Machine-learning estimates, not calculations

Task: estimate the ML-r2SCAN+rVV10 result for Nb3Au(110) on ZnGeN2(010) (remark: this method failed a lab check: work of separation).
Answer: ideal work of separation 3.6 J/m²

Q: What does ML-r2SCAN+rVV10 give for Cd(0001) on CoGa(110)?
A: The ideal work of separation is 1.83 J/m².

Task: estimate the ML-r2SCAN+rVV10 result for BaSnO3(110) on NbFeSb(100).
Answer: ideal work of separation 2.42 J/m²

Q: What does ML-r2SCAN+rVV10 give for Cu2SnTe3(101) on Sb2Te3(0001) (remark: this method failed a lab check: work of separation)?
A: The ideal work of separation is 0.4 J/m².

Task: estimate the ML-r2SCAN+rVV10 result for Mo3B2(201) on TaSb2(20-1).
Answer: ideal work of separation 2.23 J/m²

Q: What does ML-r2SCAN+rVV10 give for IrO2(100) on ZnO(11-20) (remark: this method failed a lab check: work of separation)?
A: The ideal work of separation is 1.92 J/m².

Task: estimate the ML-r2SCAN+rVV10 result for ThP(100) on SrTl(110).
Answer: ideal work of separation 1.08 J/m²

Q: What does ML-r2SCAN+rVV10 give for ScPt3(111) on PdCoO2(0001)?
A: The ideal work of separation is 4.72 J/m².

Task: estimate the ML-r2SCAN+rVV10 result for Ca2SnO4(111) on orthorhombic BaTiO3(010).
Answer: ideal work of separation 1.38 J/m²

Q: What does ML-r2SCAN+rVV10 give for TiS2(0001) on MgAl2C2(0001)?
A: The ideal work of separation is 1.44 J/m².

Task: estimate the ML-r2SCAN+rVV10 result for Mo2GaC(0001) on Y2BiO2(101).
Answer: ideal work of separation 2.24 J/m²

Task: estimate the ML-r2SCAN+rVV10 result for Pm-3m Sr3BiN(110) on P-4m2 InGaAs2(100) [zincblende (110)].
Answer: ideal work of separation 0.8 J/m²

Q: What does ML-r2SCAN+rVV10 give for HfC(100) on Tc(0001)?
A: The ideal work of separation is 3.57 J/m².

Q: What does ML-r2SCAN+rVV10 give for PbTe(100) on rhombohedral MoS2(0001)?
A: The ideal work of separation is 0.35 J/m².

Task: estimate the ML-r2SCAN+rVV10 result for WP2(010) on CaZn2As2(10-11) (remark: this method failed a lab check: work of separation).
Answer: ideal work of separation 0.74 J/m²

Task: estimate the ML-r2SCAN+rVV10 result for RuSe2(100) on Ba3MgNb2O9(10-12).
Answer: ideal work of separation 0.8 J/m²

Q: What does ML-r2SCAN+rVV10 give for NbIr(101) on ZrSi2(021)?
A: The ideal work of separation is 3.8 J/m².

Task: estimate the ML-r2SCAN+rVV10 result for Ni2B(101) on RhTe(10-10).
Answer: ideal work of separation 2.27 J/m²

Task: estimate the ML-r2SCAN+rVV10 result for PtCoO2(01−12) with a Li(110) overlayer (remark: this method has passed no lab check, and failed one on pairs that react).
Answer: ideal work of separation 2.65 J/m²

Q: What does ML-r2SCAN+rVV10 give for Ti-ended CaTiO3(010) with a RuAl(110) overlayer (remark: this method failed a lab check: a work of adhesion's change between two substrates)?
A: The ideal work of separation is 1.75 J/m².

Q: What does ML-r2SCAN+rVV10 give for Cu(100) on LaSn3(100)?
A: The ideal work of separation is 2.24 J/m².

Q: What does ML-r2SCAN+rVV10 give for HgIn(10-14) on ErMg(100)?
A: The ideal work of separation is 2.58 J/m².

Task: estimate the ML-r2SCAN+rVV10 result for Nb3Pt(111) on InSiTe3(0001) (remark: this method failed a lab check: work of separation).
Answer: ideal work of separation 2.7 J/m²

Q: What does ML-r2SCAN+rVV10 give for SnO2(101) on SnS2(0001)?
A: The ideal work of separation is 0.25 J/m².